Estimates for ideal, clean interfaces

Compound	Functional	Remark	Work of separation [J/m²]
YIr2(110) (Fd-3m) with a Nb3Te(110) (Pm-3n) overlayer	ML-estimated r2SCAN+rVV10	-	5.26
Sc2O2S(0001) (P6_3/mmc) with a Pt3Ge(101) (I4/mcm) overlayer	ML-estimated r2SCAN+rVV10	this method failed a lab check: work of separation	0.85
P4/nmm ZrSiSe(001) on Fm-3m Cs2ZrCl6(100)	ML-estimated r2SCAN+rVV10	this method failed a lab check: work of separation	0.17
Pnma CaZrO3(100) on Fm-3m Na2S(110)	ML-estimated r2SCAN+rVV10	-	0.84
Fm-3m TaN(100) on Fm-3m La(111)	ML-estimated r2SCAN+rVV10	-	2.46
Pnna GeAsSe(001) on P41212 SiO2(001)	ML-estimated r2SCAN+rVV10	-	0.22
ZnO(0001)A (P6_3mc) with a Bi4Se3(0001) (R-3m) overlayer	ML-estimated r2SCAN+rVV10	this method failed a lab check: work of separation	1.02
CeO2(111) (Fm-3m) with a Nb3Sn(111) (Pm-3n) overlayer	ML-estimated r2SCAN+rVV10	this method failed a lab check: work of separation	2.32